Q: What does ML-r2SCAN with HSE06 band edges give for NbO on GaN(0001) (remark: this method failed a lab check)?
A: The electron barrier is 0.21 eV.

Task: estimate the ML-r2SCAN with HSE06 band edges result for a HfGa₃ contact to Si(111) (remark: this method failed a lab check).
Answer: electron barrier 0.45 eV

Task: estimate the ML-r2SCAN with HSE06 band edges result for an Au₅Sn contact to β-Ga₂O₃(010) (remark: this method failed a lab check).
Answer: electron barrier 0.95 eV

Task: estimate the ML-r2SCAN with HSE06 band edges result for a CaBi₂ contact to 6H-SiC(0001) (remark: this method failed a lab check).
Answer: electron barrier 1.05 eV

Q: What does ML-r2SCAN with HSE06 band edges give for a ScNi₂Ga contact to Ga₂AsSb(001) (remark: this method failed a lab check)?
A: The electron barrier is -0.14 eV.

Q: What does ML-r2SCAN with HSE06 band edges give for a VGe₂ contact to SiGe(110) (remark: this method failed a lab check)?
A: The electron barrier is 0.72 eV.

Q: What does ML-r2SCAN with HSE06 band edges give for a V₃Si contact to GaN(000-1) (remark: this method failed a lab check)?
A: The electron barrier is 0.78 eV.

Task: estimate the ML-r2SCAN with HSE06 band edges result for GdB2 on AlGaAs2(110) (remark: this method failed a lab check; 4f levels left out).
Answer: electron barrier 0.79 eV

Task: estimate the ML-r2SCAN with HSE06 band edges result for an YIr₂ contact to Si(110) (remark: this method failed a lab check).
Answer: electron barrier 0.54 eV

Task: estimate the ML-r2SCAN with HSE06 band edges result for Ti5Sn3 on 6H-SiC(000-1) (remark: this method failed a lab check).
Answer: electron barrier 0.94 eV

Q: What does ML-r2SCAN with HSE06 band edges give for a LaGa₂ contact to c-BN(001) (remark: this method failed a lab check)?
A: The electron barrier is 3.28 eV.

Q: What does ML-r2SCAN with HSE06 band edges give for a ScGa contact to diamond(111) (remark: this method failed a lab check)?
A: The electron barrier is 4.00 eV.

Q: What does ML-r2SCAN with HSE06 band edges give for MgCu2 on 6H-SiC(0001) (remark: this method failed a lab check)?
A: The electron barrier is 1.31 eV.

Q: What does ML-r2SCAN with HSE06 band edges give for a NbGe₂ contact to Ge(111) (remark: this method failed a lab check)?
A: The electron barrier is 0.61 eV.

Task: estimate the ML-r2SCAN with HSE06 band edges result for a Pd₃P contact to Ge(110) (remark: this method failed a lab check).
Answer: electron barrier 0.60 eV

Q: What does ML-r2SCAN with HSE06 band edges give for a PdPb₂ contact to diamond(111) (remark: this method failed a lab check)?
A: The electron barrier is 4.05 eV.